Rough figures, taken from calculations and perturbed at random.

Checked the approximate DFT (r2SCAN) segregation energy (from the interior of Si0.75Ge0.25) for Cl in an interfacial interstitial site of the Si-on-Si$_{0.75}$Ge$_{0.25}$(001) heterostructure (1.66×10¹⁴ per cm²) (remark: the alloy is an ordered stand-in) and got about -0.08 eV.
Estimated segregation energy (from the interior of Si) for N_Ge or N_Si at the Si$_{0.75}$Ge$_{0.25}$/Si(110) interface (1.19×10¹⁴ per cm²) (remark: another sort of site lies lower; the alloy is an ordered stand-in) (approximate hybrid DFT (HSE06)): about -0.2 eV.
This section concerns a substitutional Cd impurity (Al or Ga site) at the Al$_{0.25}$Ga$_{0.75}$As/GaAs(001) interface (1.56×10¹⁴ per cm²), whose segregation energy (from the interior of GaAs) in approximate DFT (r2SCAN) is 0.0 eV.
For the AlAs/GaAs(001) heterojunction with an interfacial N_As defect (1.56×10¹⁴ per cm²), the approximate hybrid DFT (HSE06) segregation energy (from the interior of GaAs) is about -1.30 eV.
The table lists the approximate hybrid DFT (HSE06) segregation energy (from the interior of Si) for Be_Ge or Be_Si at the Si$_{0.5}$Ge$_{0.5}$/Si(110) interface (1.19×10¹⁴ per cm²) (remark: the alloy is an ordered stand-in) as about -0.64 eV.
